None of the values below was calculated or measured; each is a machine-learned estimate of what the named method would yield. Some random noise has been added.

The solute segregation energy (energy with the dopant at its preferred interface site less that with it in the semiconductor) for an interstitial Au atom at the interface that SiGe(110) forms with HfSi (remark: an idealized interface), according to ML-r2SCAN, is -2.7 eV.
The defect-pair binding energy that ML-HSE06 assigns to substitutional P on the Te site and interstitial vanadium in adjacent positions in the zinc-blende ZnTe lattice (remark: all defects neutral) is 2.7 eV.
The ML-r2SCAN+rVV10 relaxed work of separation (impurity left on the energetically preferred surface) for a film of CuAu(101) on V2C(110) (ζ-Fe2N structure) with 2/3 ML of N at the interface (remark: this method has passed no lab check, and failed one on pairs that react) is 1.43 J/m².
The ML-r2SCAN functional places the relaxed work of adhesion for a layer of TiAl(101) on a substrate of Pd-ended PdCoO2(0001) (delafossite structure) with C at a coverage of 0.80 ML sandwiched between them (remark: not checked against measurements) at 3.1 J/m².
The ML-r2SCAN prediction for the relaxed work of separation (cost per unit area of detaching the film, with the impurity on the more favourable face) of Rh(001) in contact with ZrO2(100) (polar orthorhombic hafnia structure) across an interface containing N at 5.8 atoms per nm² (remark: not checked against measurements) is 0.40 J/m².
According to ML-r2SCAN, the segregation energy (minimum dopant energy over interface sites minus its energy within the semiconductor) for Au at an interstitial site at the interface of amorphous Ta0.6Si0.4O2.3 on Si(001) (remark: an idealized interface; a learned potential made the glass) equals -0.7 eV.
Note that the ML-HSE06 neutral complex binding energy for the F interstitial and substitutional As on the O site side by side in rock-salt MgO is 0.7 eV.
Result for the Pd interstitial added to a complex of one vacancy and two Te on adjoining lattice sites in Si (Fd-3m), ML-HSE06 level, capture energy (drop in energy on adding one neutral interstitial to the neutral cluster): 2.34 eV.
The short answer is that the ML-HSE06 pairing energy (isolated neutral defects minus neutral pair, positive if bound) for the nearest-neighbour configuration of the B interstitial and the Cl interstitial in Ge (Fd-3m) is about 1.3 eV.
Question: For the 1NN complex of one Hf atom in place of a host Sc atom with a single vanadium interstitial in Sc2O3 (remark: all defects neutral), what is the binding energy in ML-HSE06? Answer: 0.27 eV.
What does ML-HSE06 give for the pairing energy (isolated neutral defects minus neutral pair, positive if bound) of a defect pair in bixbyite Sc2O3 with a single Hf interstitial next to Zn at an interstitial site? about 0.16 eV.
